# Output of a DFT surrogate for materials that may not exist (not calculations)

N solute in Pt at 700 K by ML-DFT-r2SCAN -> GB segregation free energy -0.35 eV
In2O3 (Ia-3), Cr on In's site by ML-DFT-HSE06 (remark: further charges may be stable) -> trap level E<sub>t</sub> − E<sub>v</sub> (+1/0) 1.29 eV
HfIrPdAl (F-43m) by ML-DFT-r2SCAN -> bulk modulus B<sub>0</sub> 202 GPa
KCu<sub>5</sub>O<sub>3</sub> (P-3m1), (10-10) facet by ML-r2SCAN+U+rVV10 -> IP 3.82 eV
KInPaCl<sub>6</sub> (P-31c) by ML-r2SCAN+rVV10 -> m<sub>h</sub>* 41 mₑ
strontium monoaluminate (SrAl<sub>2</sub>O<sub>4</sub>) (Cmce) by ML-HSE06 with spin-orbit coupling where it matters, averaged at 300 K, over all directions -> average effective mass of holes with the HSE06 hybrid functional 2.66 mₑ
Ba<sub>2</sub>NiN<sub>2</sub> (I4/mmm) by ML-DFT-HSE06 -> estimated VBM–CBM gap 1.80 eV
TaW<sub>3</sub>N<sub>6</sub> (P-31m), (11-21) facet by an ML model of the study of adsorption in HSE06 (starting from r2SCAN's structures) -> E<sub>ads</sub>(O) from HSE06 -0.89 eV
Ag<sub>15</sub>V<sub>9</sub>O<sub>32</sub> (C2/m), (1 1 1) facet by ML-DFT-r2SCAN -> surface formation energy 0.45 J/m^2
a-As<sub>16</sub>Ge<sub>25</sub>S<sub>21</sub>Se<sub>38</sub> by ML-r2SCAN+D3 (remark: a learned potential made the glass) -> ΔE<sub>f</sub> -0.14 eV/atom
MgIn<sub>6</sub>S<sub>7</sub> (R-3) by ML-DFT-r2SCAN -> bulk modulus B<sub>0</sub> 58 GPa
amorphous SiO2/HfO2 with an oxide layer of 75% Dy and 25% Ti by ML-DFT-r2SCAN (remark: a learned potential made the glass; this method failed a lab check; the HfO2 is largely crystalline) -> threshold voltage shift ΔV<sub>th</sub> -0.279 V
Y<sub>8</sub>Ir (P-62m), (30-32) facet by ML-DFT-r2SCAN -> workfunction 3.07 eV
Ir(111)–LiTaO<sub>3</sub>(11−20) interface by ML-r2SCAN+rVV10 with HSE06 band edges -> electron Schottky barrier 1.97 eV
AgAuIn<sub>2</sub>S<sub>4</sub> (I-4), (1 0 0) facet by ML-DFT-r2SCAN -> IP 5.67 eV
CaY<sub>2</sub>O<sub>4</sub> (Fd-3m), tellurium-on-oxygen substitution by ML-DFT-HSE06 (remark: further charges may be stable) -> trap level E<sub>t</sub> − E<sub>v</sub> (0/-1) 5.21 eV